Estimated by a model fitted to DFT

Task: estimate the ML-estimated r2SCAN result for vacancy-mediated cadmium diffusion in HfO2 (P21/c) (monoclinic, on Hf's site, paired with a vacancy of Hf, charge -6).
Answer: activation energy for migration 2.32 eV

Task: estimate the estimated HSE06 result for the Ge_Si-Sc_C pair in 4H-SiC (remark: shallow levels aren't counted).
Answer: 0/-1 level, VBM-referenced 1.75 eV